Output of a DFT surrogate for materials that may not exist (not simulated directly).

We ran ML-r²SCAN with HSE06 band edges on a F-for-O substitution in Ba1 O8 Te1 V2 (space group P2₁/c) (remark: further charges may be stable) and found that its (+/0) donor level above the valence band is 2.14 eV.

When O vacancy in Na3Li2IO6 (space group C2/m) is calculated with ML-r²SCAN with HSE06 band edges (remark: further charges may be stable), the (+/0) donor level above the valence band is 1.88 eV.

We ran ML-hybrid DFT (HSE06) on a P-for-S substitution in S1 Sr1 (space group Fm3̄m) (remark: further charges may be stable) and found that its (+/0) donor level above the valence band is 0.62 eV.

We ran ML-DD-RSH-CAM on a S monovacancy in Mg2 S3 Zn1 (space group Cmc2₁) (remark: further charges may be stable) and found that its (+/0) donor level above the valence band is 2.83 eV.

When a La-for-Sr substitution in O6 Sr3 W1 (space group R3̄) is calculated with ML-hybrid DFT (HSE06) (remark: further charges may be stable), the (+/0) donor level above the valence band is 3.90 eV.

When a N-for-O substitution in Li2 Mg2 O12 S3 (space group Pbcn) is calculated with ML-hybrid DFT (HSE06) (remark: further charges may be stable), the (+/0) donor level above the valence band is 0.99 eV.

We ran ML-hybrid DFT (HSE06) on interstitial In in Ba1 In4 Se7 (space group Pmn2₁) (remark: further charges may be stable) and found that its (+/0) donor level above the valence band is 2.07 eV.

We ran ML-hybrid DFT (HSE06) on Gd on Mg's site in MgZn2S3 (space group Imm2) (remark: further charges may be stable; 4f levels left out) and found that its (+/0) donor level above the valence band is 3.54 eV.

When a N-on-O antisite defect in In11 N1 O15 (space group P1) is calculated with ML-r²SCAN with HSE06 band edges (remark: further charges may be stable), the (+/0) donor level above the valence band is 0.65 eV.

We ran ML-r²SCAN with HSE06 band edges on a Ba interstitial defect in Mo3 O14 Ti1 Tm2 (space group Pbcn) (remark: further charges may be stable; 4f levels left out) and found that its (+/0) donor level above the valence band is 4.24 eV.

When interstitial O in MgSeO₄·H₂O (space group C2/c) is calculated with ML-hybrid DFT (HSE06) (remark: further charges may be stable), the (+/0) donor level above the valence band is 1.58 eV.

When an In-on-Ge antisite defect in Ge1 In2 N4 Zn1 (space group I4̄2m) is calculated with ML-DD-RSH-CAM (remark: further charges may be stable), the (+/0) donor level above the valence band is 0.13 eV.

When a Sb-for-Sn substitution in Ca1 F6 Sn1 (space group Fm3̄m) is calculated with ML-hybrid DFT (HSE06) (remark: further charges may be stable), the (+/0) donor level above the valence band is 5.71 eV.

We ran ML-r²SCAN with HSE06 band edges on a Cl-for-O substitution in La2 O6 W1 (space group Pmn2₁) (remark: further charges may be stable) and found that its (+/0) donor level above the valence band is 3.45 eV.

When a N-for-O substitution in Mg2 O8 W3 (space group P6₃mc) is calculated with ML-hybrid DFT (HSE06) (remark: further charges may be stable), the (+/0) donor level above the valence band is 0.62 eV.

We ran ML-r²SCAN+rVV10 with HSE06 band edges on a Pt-for-Mg substitution in Mg3 S2 Se1 (space group Fdd2) (remark: further charges may be stable) and found that its (+/0) donor level above the valence band is 1.05 eV.